Estimated by a model fitted to DFT

Cr(100) [Im-3m]/HfB2(10-11) [P6/mmm] interface / estimated r²SCAN+rVV10 / W_sep: 3.97 J m-2
R-3m Sr2NBr(10-14) on Pnma BaCu2Se2(001) / estimated r²SCAN+rVV10 / W_sep: 1.27 J m-2
Gd2BiO2(101) [I4/mmm]/Pt3Ge2(100) [Pnma] interface / estimated r²SCAN+rVV10 / W_sep: 1.93 J m-2
TaRu(110) [P4/mmm]/CdBr2(0001) [P6_3mc] interface / estimated r²SCAN+rVV10 (remark: this method failed a lab check: work of separation) / W_sep: 0.55 J m-2
Gd2BiO2(101) [I4/mmm]/Sb2Te3(0001) [R-3m] interface / estimated r²SCAN+rVV10 (remark: this method failed a lab check: work of separation) / W_sep: 0.58 J m-2
Ni3C(11-23) [R-3c]/NiSb2(110) [Pnnm] interface / estimated r²SCAN+rVV10 / W_sep: 2.93 J m-2
Fm-3m LaH2(111) on 4H SiC(0001)B / estimated r²SCAN+rVV10 (remark: this method failed a lab check: work of separation) / W_sep: 3.09 J m-2
Ca(001) on top of MoSi2(110) / estimated r²SCAN+rVV10 (remark: this method has passed no lab check, and failed one on pairs that react) / W_sep: 1.95 J m-2
InTe(111) [Fm-3m]/ZnS(100) [F-43m] interface / estimated r²SCAN+rVV10 (remark: this method failed a lab check: work of separation) / W_sep: 0.66 J m-2
C2/m Pt3Si(11-1) on P-3m1 MgO2H2(0001) / estimated r²SCAN+rVV10 (remark: this method failed a lab check: work of separation) / W_sep: 0.49 J m-2
PdCu3(110) [Pm-3m]/CoGa3(100) [P4_2/mnm] interface / estimated r²SCAN+rVV10 / W_sep: 3.33 J m-2
Nb(110) [Im-3m]/FePt(001) [P4/mmm] interface / estimated r²SCAN+rVV10 / W_sep: 5.58 J m-2
Pm-3m LaPd3(110) on Fm-3m Pd(100) / estimated r²SCAN+rVV10 / W_sep: 3.39 J m-2
Ca(111) on top of Ta2C(0001) / estimated r²SCAN+rVV10 (remark: this method has passed no lab check, and failed one on pairs that react) / W_sep: 2.24 J m-2
Cd(0001) [P6_3/mmc]/CuInTe2(110) [I-42d] interface / estimated r²SCAN+rVV10 (remark: this method failed a lab check: work of separation) / W_sep: 0.56 J m-2
Cmcm BaPd(010) on P-62m TaN(10-10) / estimated r²SCAN+rVV10 / W_sep: 2.28 J m-2
Ti5Se4(110) [I4/m]/Sr4P2O(001) [I4/mmm] interface / estimated r²SCAN+rVV10 (remark: this method failed a lab check: work of separation) / W_sep: 0.73 J m-2
Sn(110) [I4_1/amd]/ZrTe3(001) [P2_1/m] interface / estimated r²SCAN+rVV10 / W_sep: 0.53 J m-2
Ti3Se4(10-10) [P6_3/m]/Cs2PtC2(11-20) [P-3m1] interface / estimated r²SCAN+rVV10 (remark: this method failed a lab check: work of separation) / W_sep: 1.59 J m-2
P4/mmm FePt(001) on P63/m Nb3S4(10-10) / estimated r²SCAN+rVV10 / W_sep: 2.6 J m-2
TiSe(10-10) [P6_3/mmc]/Sr2PdO3(001) [Immm] interface / estimated r²SCAN+rVV10 (remark: this method failed a lab check: work of separation) / W_sep: 0.36 J m-2
RbLuSe2(0001) [R-3m]/Rb2PtCl6(111) [Fm-3m] interface / estimated r²SCAN+rVV10 / W_sep: 0.41 J m-2
YB12(110) [Fm-3m]/Sn(101) [I4_1/amd] interface / estimated r²SCAN+rVV10 / W_sep: 1.78 J m-2
Rb3AuO(110) [Pm-3m]/LaFeO3(100) [Pnma] interface / estimated r²SCAN+rVV10 / W_sep: 0.88 J m-2